Estimated by a model fitted to DFT

When hexagonal Nb<sub>5</sub>N<sub>6</sub> (0001) on B35 CoSn (0001) is calculated with surrogate r2SCAN+rVV10, the interfacial work of separation is 2.99 J m⁻².
When CuAu-type NbIr (100) on orthorhombic Ta<sub>3</sub>S<sub>2</sub> (010) is calculated with surrogate r2SCAN+rVV10, the interfacial work of separation is 2.46 J m⁻².
When tetragonal ZnSnP<sub>2</sub> (100) on tetragonal Sr<sub>3</sub>Ti<sub>2</sub>O<sub>7</sub> (001) is calculated with surrogate r2SCAN+rVV10, the interfacial work of separation is 0.51 J m⁻².
When delafossite PtCoO<sub>2</sub> (0001) on tetragonal FePt (100) is calculated with surrogate r2SCAN+rVV10, the interfacial work of separation is 5.28 J m⁻².
When cubic ZnAl<sub>2</sub>O<sub>4</sub> (110) on cubic BAs (110) is calculated with surrogate r2SCAN+rVV10, the interfacial work of separation is 1.71 J m⁻².
We ran surrogate r2SCAN+rVV10 on B2 TbZn (111) on tetragonal Ni<sub>3</sub>P (101) and found that its interfacial work of separation is 3.47 J m⁻².
We ran surrogate r2SCAN+rVV10 on monoclinic CuAl (001) on orthorhombic MoO<sub>3</sub> (100) (remark: this method failed a lab check: work of separation) and found that its interfacial work of separation is 1.8 J m⁻².
When Im-3m W(100) on Fd-3m Ge(100) is calculated with surrogate r2SCAN+rVV10 (remark: this method failed a lab check: work of separation), the interfacial work of separation is 3.59 J m⁻².
When P4/mmm TiAl(110) on P4/mmm NbIr(101) is calculated with surrogate r2SCAN+rVV10, the interfacial work of separation is 3.92 J m⁻².
We ran surrogate r2SCAN+rVV10 on I4/mmm MoSi2(001) on Fd-3m LaNi2(111) and found that its interfacial work of separation is 2.96 J m⁻².
When rutile-type RuO<sub>2</sub> (100) on hexagonal MnBi (10-10) is calculated with surrogate r2SCAN+rVV10, the interfacial work of separation is 2.1 J m⁻².
We ran surrogate r2SCAN+rVV10 on Fm-3m Rh2P(100) on P-3m1 TiTe2(0001) and found that its interfacial work of separation is 1.99 J m⁻².